Machine-learning estimates, not calculations

Formula, Case, Functional, Migration barrier [eV]
HfO2, "0 state of the Cd interstitial, polar orthorhombic", ML-predicted r2SCAN, 1.44
wurtzite BeO, "Ge(i), q = -2", ML-HSE06, 1.27